Predictions of a model fitted to DFT for materials that may not exist (not simulated directly):

compound; space group; functional; shear modulus μ [GPa]
Cs10Mg4Cd6O15; P3; ML-r²SCAN; 15
RuPt5Te4 (ruthenium platinum telluride); C2; ML-r²SCAN; 40
Y2ScAlNi3 intermetallic; I4/mmm; ML-r²SCAN+rVV10; 34
Y3AlGe3 (yttrium aluminum germanide); Imm2; ML-r²SCAN+rVV10; 59
PtSi4P4; P4/mmm; ML-r²SCAN+rVV10; 61
ordered ReC4Br0.25Cl0.75O4; P-1; ML-r²SCAN+rVV10; 4.7
K3Au3As2; R-3m; ML-r²SCAN+rVV10; 13
BaCuGa2 intermetallic; Cmcm; ML-r²SCAN; 26
Pd2RhAu3 intermetallic; P-4m2; ML-r²SCAN; 42
ordered Hf0.5Ti0.5Zn2; F-43m; ML-r²SCAN; 76
Sc2CrO6 (scandium chromium oxide); C2/c; ML-r²SCAN; 41
VRhNi2; Ama2; ML-r²SCAN; 101